A fitted model's guesses for possibly hypothetical materials (not simulated directly)

ML-r2SCAN meta-GGA run on BeSc10O16 in R3m finished: maximum longitudinal piezoelectric stress coefficient = 0.31 C/m2
ML-r2SCAN meta-GGA run on Zr5Si in P-62m finished: ε2 at 5 eV excluding the intraband (Drude) term = 8.6
ML-r2SCAN meta-GGA run on Sr7Hf2Ga2WO17 in P4/mmm finished: equivalent Debye temperature for the first phonon frequency moment = 572 K
ML-r2SCAN meta-GGA run on Rh5SnSi in P4/mmm finished: ρ0λ product = 10.4 ×10⁻¹⁶ Ω m²
ML-r2SCAN meta-GGA run on GdPdSb2 in P4/nmm finished: Fermi-level density of states = 0.538 per eV per atom
ML-r2SCAN with HSE06 band edges run on TeO2 in Fdd2, Br on Te's site, in the growth that favours it most (remark: further charges may be stable) finished: ΔEf(q = +1) with the Fermi energy at the VBM = 0.29 eV
ML-r2SCAN meta-GGA run on glassy Fe78Ti10B12 (at.%) (remark: a learned potential made the glass) finished: mean bond length = 2.553 Å
ML-GGA-PBEsol run on Ba3InBiPt7 in I4mm finished: elastic modulus = 81 GPa